Machine-learning estimates, not calculations

{"formula": "L12 VRh3 (100)/cubic Cu3Au (100)", "xc": "ML-predicted r2SCAN+rVV10", "work of separation (WoS) [J m-2]": 5.12}
{"formula": "CuPd (110)/TaN-terminated Ta2N (−12−11)", "xc": "ML-predicted r2SCAN+rVV10", "remark": "this method has passed no lab check, and failed one on pairs that react", "interfacial cleavage energy [J m-2]": 3.91}
{"formula": "Fm-3m NiSi2(110) on Cmce BaB2Se6(001)", "xc": "ML-predicted r2SCAN+rVV10", "remark": "this method failed a lab check: work of separation", "work of separation (WoS) [J m-2]": 0.37}
{"formula": "Pm-3n V3Ge(110) on P-62m Pd2Ge(10-10)", "xc": "ML-predicted r2SCAN+rVV10", "work of separation (WoS) [J m-2]": 4.27}
{"formula": "Fm-3m Pt(111) on Pnma Sn2S3(001)", "xc": "ML-predicted r2SCAN+rVV10", "remark": "this method failed a lab check: work of separation", "work of separation (WoS) [J m-2]": 1.44}
{"formula": "monoclinic In2Ge2O7 (010)/cubic C (111)", "xc": "ML-predicted r2SCAN+rVV10", "work of separation (WoS) [J m-2]": 1.07}
{"formula": "CaFe2O4-type SrY2O4 (100)/monoclinic Zn2V2O7 (110)", "xc": "ML-predicted r2SCAN+rVV10", "work of separation (WoS) [J m-2]": 0.93}
{"formula": "α-Al (111)/tetragonal CuMnAs (100)", "xc": "ML-predicted r2SCAN+rVV10", "work of separation (WoS) [J m-2]": 2.09}